ML-r2SCAN+rVV10 predicts that Tl(0001) on B-ended ReB2(0001) (rhenium diboride structure) (remark: this method failed a lab check) has an adhesion work (no more than twice the surface energy of the metal) of 0.9 J/m^2.
ML-r2SCAN+rVV10 gives CoAl(110) bonded to VB(101) (remark: this method failed a lab check) an adhesion work (no more than twice the surface energy of the metal) of 4.2 J/m^2.
ML-r2SCAN+rVV10 gives Nb(110) bonded to Nb2O5(100) (remark: this method failed a lab check) an adhesion work (no more than twice the surface energy of the metal) of 3.2 J/m^2.
ML-r2SCAN+rVV10 predicts that Mo(110) on Hf-ended HfB2(0001) (aluminium diboride structure) (remark: this method failed a lab check) has an adhesion work (no more than twice the surface energy of the metal) of 5 J/m^2.